Estimates for ideal, clean interfaces

Compound, Functional, Remark, Work of separation W_sep [J/m2]
Pnma PdGe(011) on Pm-3m TlBr(100), ML-r2SCAN+rVV10, this method failed a lab check: work of separation, 0.49
rhombohedral Bi (01-12) covered by cubic LaPd3 (100), ML-r2SCAN+rVV10, -, 2.19
CsCl-type VTc (100) covered by bct In (101), ML-r2SCAN+rVV10, -, 3.54
Pd (001)–Li3PO4 (110) (lithiophosphate type) interface, ML-r2SCAN+rVV10, this method failed a lab check: a work of adhesion's change between two substrates, 0.63
P-4m2 InGaAs2(100) [zincblende (110)] on Fd-3m ZnAl2O4(110), ML-r2SCAN+rVV10, -, 1.15
delafossite PtCoO2 (0001) covered by TaN (10-11) [P-6m2], ML-r2SCAN+rVV10, -, 6.67
rhombohedral RbSmS2 (10-11) covered by tetragonal MnIr (110), ML-r2SCAN+rVV10, this method failed a lab check: work of separation, 1.31
half-Heusler YPtSb (100) covered by hexagonal close-packed Os (0001), ML-r2SCAN+rVV10, this method failed a lab check: work of separation, 2.6
tetragonal TaAs (001) covered by cubic CoAl (100), ML-r2SCAN+rVV10, -, 5.77
tetragonal Mo2B (101) covered by monoclinic Cu6Sn5 (001), ML-r2SCAN+rVV10, -, 3.48
hexagonal CrSb (10-10) covered by orthorhombic Y3Ge4 (001), ML-r2SCAN+rVV10, -, 1.63
Fm-3m PtIn2(111) on Pm-3m ThTe(110), ML-r2SCAN+rVV10, -, 1.56